A fitted model's guesses for possibly hypothetical materials (not simulated directly)

Calculations on Ca$_{4}$Ti$_{5}$AgRu$_{18}$O$_{2}$ [#1] with ML-DFT (r2SCAN) yield an imaginary part of the dielectric constant due to interband transitions at 1.25 eV of 42.

With ML-DFT (r2SCAN), we obtain for Nb$_{5}$B$_{3}$ [#140] a density of states at the Fermi level of 0.49 per eV per atom.

Calculations on Rh$_{4}$AgBi [#12] with ML-DFT (r2SCAN) yield a perceptual lightness L* of 85.

Calculations on Ba$_{6}$Te$_{5}$F [#12] with ML-r2SCAN+rVV10 yield a stiffness coefficient c$_{11}$ of 54 GPa.

With ML-hybrid DFT (HSE06), we obtain for Ba$_{2}$YNi$_{2}$AlO$_{7}$ [#46] a refractive index (RI) of 2.0.

Calculations on a H$_{i}$ center in Zn$_{2}$InSbN$_{4}$ [#31] (at the allowed chemical potentials that minimize its formation energy) with ML-r2SCAN with HSE06 band edges (remark: further charges may be stable) yield a formation energy at the VBM for charge state +1 of -0.4 eV.

With ML-DFT (r2SCAN), we obtain for Y$_{3}$AsO$_{6}$ [#36] a stiffness coefficient c$_{44}$ of 46 GPa.

With ML-DD-RSH-CAM, we obtain for a Zr$_{Sc}$ center in Sc$_{2}$GeTe$_{4}$ [#12] (remark: further charges may be stable) an E$_{CBM}$ - E(0/+) of 0.0 eV.

With ML-DFT (r2SCAN), we obtain for SrGeAsPO$_{8}$ [#33] a rate of change of the band gap with pressure of 61 meV/GPa.

Calculations on La$_{2}$ZnGe$_{3}$ [#69] with ML-rev-vdW-DF2 yield a N(E$_{F}$) of 0.39 per eV per atom.

Calculations on Cs$_{2}$Fe$_{3}$Ti(PO$_{4}$)$_{6}$ [#1] with ML-r2SCAN+U yield a current spin polarization of 47 %.

With ML-r2SCAN+rVV10 shifted to the HSE06 gap, we obtain for Ba$_{6}$N$_{2}$Se$_{3}$ [#167] a predicted onset–gap separation (E$_{onset}$ − E$_{gap}$) of 0.24 eV.